Within ML-r2SCAN+rVV10, Fe$_{3}$Al$_{2}$Si$_{3}$(001) [P-1] on top of ErSb(100) [Fm-3m] (remark: this method failed a lab check) is found to have a work of separation per unit area of 1.98 J/m². Within ML-r2SCAN, quasi-harmonic to first order, InWO [P-1] is found to have a mean linear thermal expansion coefficient at 300 K from r2SCAN of 8.8 10⁻⁶/K. Within ML-HSE06, Sc5NbN4 [C2/m] is found to have a predicted E$_{g}$ of 0.00 eV. La(111)/BN(0001) (layered boron nitride structure) was studied in ML-r2SCAN+rVV10 with HSE06 band edges, where its barrier height Φ$_{Bn}$ equals 1.67 eV. Within ML-r2SCAN, Tc$_{3}$Mn/a-HfO$_{2}$ (remark: a learned potential made the glass) is found to have a work of adhesion W$_{ad}$ for rigid separation of 2.64 J/m². Within ML-r2SCAN, the (10-1) surface of KCrO2(SO4)·H2O [P21/c] is found to have an ionization potential of 6.00 eV. Li$_{2}$Ti$_{2}$VN$_{5}$ [P2$_{1}$/c] was studied in ML-r2SCAN, where its hole effective mass m$_{h}$* equals 0.63 m_0. Within ML-r2SCAN, Cu$_{3}$Au$_{4}$Al [C2/m] is found to have a formation energy of -0.13 eV atom⁻¹.